Output of a DFT surrogate for real and hypothetical materials

When O24P6PtTa3 (space group #1) is calculated with ML-r2SCAN+U, the hole mass is 19.2 m_e. We ran ML-r2SCAN+rVV10 on C5H13ClN2O2 (space group P21) and found that its hole mass is 11.1 m_e. We ran ML-r2SCAN on NaLi3Be2F8 (space group Ima2) and found that its hole mass is 11.8 m_e. When As3Ba5F (space group #193) is calculated with ML-r2SCAN+rVV10, the hole mass is 0.317 m_e. When Cu4CdZnP16 (space group P-1) is calculated with ML-r2SCAN+rVV10, the hole mass is 0.73 m_e. When Bi2BrO4Sc (space group #123) is calculated with ML-r2SCAN, the hole mass is 0.94 m_e. When orthorhombic CeO3Sr is calculated with ML-r2SCAN, the hole mass is 2.19 m_e. When CeCl8Tl2 (space group #12) is calculated with ML-r2SCAN+rVV10, the hole mass is 2.70 m_e. When GeO11SbTa2Y (space group #4) is calculated with ML-r2SCAN, the hole mass is 5.4 m_e. When GeK2O12Si3W (space group #59) is calculated with ML-r2SCAN, the hole mass is 3.7 m_e. When ordered Ba0.5Sr0.5NbNO2 (space group #1) is calculated with ML-r2SCAN+U, the hole mass is 1.17 m_e. We ran ML-r2SCAN+rVV10, averaged at 300 K on AlLaO6Te (space group #102) and found that its mean hole mass is 2.03 mₑ. We ran ML-r2SCAN+rVV10 on C3H5N5O3Zn (space group #40) and found that its hole mass is 8.0 m_e. We ran ML-r2SCAN+U+rVV10 on Mn(HSO4)2·H2O (space group #14) and found that its hole mass is 12.0 m_e. When F2Fe2HNpO3 (space group #2) is calculated with ML-r2SCAN+U, the hole mass is 21.8 m_e. When Ir3Np4O34P6Zn3 (space group #187) is calculated with ML-r2SCAN, the hole mass is 8.2 m_e. We ran ML-r2SCAN on F8GeNa2Th (space group #5) and found that its hole mass is 4.6 m_e. When Ag2Se4SiZn (space group #82) is calculated with ML-r2SCAN, the hole mass is 0.97 m_e. When AlBO3 (space group #68) is calculated with ML-r2SCAN, the hole mass is 1.85 m_e. When Al2Te5 (space group #87) is calculated with ML-r2SCAN+rVV10, the hole mass is 0.57 m_e. When CuMgNi2O8Si2 (space group #1) is calculated with ML-r2SCAN, the hole mass is 10.3 m_e. We ran ML-r2SCAN on ScGaS2 (space group P63/mmc) and found that its hole mass is 0.297 m_e. When Ag4Be3Cl24K5Sb3 (space group #163) is calculated with ML-r2SCAN+rVV10, the hole mass is 6.1 m_e. When H15NO6PSeSn5 (space group #5) is calculated with ML-r2SCAN+rVV10, the hole mass is 1.42 m_e.